Machine-learning estimates, not calculations

{"formula": "cubic Ge(110) with an α-ZnAl2S4(110) overlayer", "xc": "ML-estimated r2SCAN+rVV10", "work of separation [J/m²]": 0.9}